Machine-learning estimates, not calculations

At the estimated DFT-HSE06 level, Si on C's site next to a vacancy of Si in 4H-SiC (P63mc) (remark: shallow levels aren't counted) shows a transition level above valence band (+3/+2) of 0.02 eV.

According to ML-predicted DFT-HSE06, the Li_Ga-Lu_Ga complex in beta-gallia has a binding energy (positive if they attract) (between neutral defects) of 0.49 eV.

According to ML-DFT-r2SCAN, migration of the iron interstitial in polar orthorhombic hafnium dioxide (q=+2) has a migration barrier of 2.73 eV.

At the surrogate DFT-HSE06 level, the Au_Si-Au_Si complex in Si (elemental silicon) shows a binding energy (positive if they attract) (Fermi level at the valence band's top) of 1.26 eV.

At the estimated DFT-HSE06 level, Ag on Hf's site next to a vacancy of O in HfZrO4 (Pc) (an ordered alloy) (remark: shallow levels aren't counted) shows a transition level above valence band (0/-1) of 1.36 eV.

According to ML-predicted DFT-HSE06, the Al_Ga-P_Ga complex in GaN (gallium(III) nitride) has a binding energy (positive if they attract) (Al_Ga(0) + P_Ga(0) → Al_Ga–P_Ga(0)) of 0.1 eV.

At the estimated DFT-HSE06 level, the W_Al-Cuᵢ complex in alpha-aluminium oxide (remark: shallow levels aren't counted) shows a transition level above valence band (-2/-3) of 7.9 eV.

At the ML-estimated DFT-HSE06 level, the Br_O-F_O complex in alpha-quartz silicon dioxide (No. 154) shows a binding energy (positive if they attract) (Br_O(-1) + F_O(-1) → Br_O–F_O(-2)) of 0.13 eV.